Every entry in this file is a machine-learned estimate of what the listed functional would return, not a calculated or measured result. Some random noise has been added.

At the ML-estimated r²SCAN+rVV10 level, the relaxed work of adhesion for the Al(111)/ZrSi(210) stack with F impurities at 5.5e14 cm⁻² between the layers (remark: this method has passed no lab check, and failed one on pairs that react) is 1.09 J m⁻².
ML-estimated hybrid DFT (HSE06) | the Pt–O complex (Pt_i–O_i) in C-type Sc2O3 | binding energy (positive if they attract) (between neutral defects) | 4.2 eV
Modelling an extra W atom between lattice sites at the junction of RuZn3 (relaxed from COD 7007706) and Si(100) (remark: an idealized interface) with ML-estimated DFT (r2SCAN), one finds that the segregation energy per atom (most stable interface position minus a position inside the semiconductor) is -2.8 eV.
For the association energy for neutral pair from neutral constituents (positive if bound) of Co on Zr's site next to Ta on Si's site in ZrSiO4 (I41/amd), ML-estimated hybrid DFT (HSE06) yields about 4.7 eV.
ML-estimated hybrid DFT (HSE06) predicts the E_bind (positive means attraction) for neutral defects for substitutional Ta on the Si site paired with substitutional Bi on the Si site in zinc blende SiGe (F-43m, no. 216, ordered alloy phase) to be 0.5 eV.
With ML-estimated hybrid DFT (HSE06), the overall cluster binding energy (all species neutral, positive when more stable than the fully separated parts) for a monovacancy with two Si and one Sn substituted in its first shell in Ge is 1.06 eV.
When the Nb(110)-on-LiYF4(101) interface carrying H impurities at 1.1e15 cm⁻² (remark: this method failed a lab check: a work of adhesion's change between two substrates) is treated with ML-estimated r²SCAN+rVV10, the relaxed work of separation is about 0.60 J m⁻².
If you need the interfacial dopant segregation energy for B substituting for Si at the interface of SiGe(110) with an overlayer of ZrGe2 (C49) (remark: an idealized interface), ML-estimated DFT (r2SCAN) gives -0.1 eV.
The ML-estimated DFT (r2SCAN) prediction for the interface segregation energy of one Al atom in place of a host Si atom located at the Si(100)/WGe2 (MoSi2 type) boundary (remark: an idealized interface) is about -1.1 eV.
At the ML-estimated hybrid DFT (HSE06) level, the binding energy (separated minus paired, all defects neutral) for an adsorbed Al atom in the first coordination shell of Ba on the Mo sublattice in MoS2 monolayer is 2.2 eV.
The ML-estimated hybrid DFT (HSE06) prediction for the pair binding energy (isolated defects minus complex) for neutral defects of the (Cu_Si–H_C) defect complex in 4H-SiC is 2.7 eV.
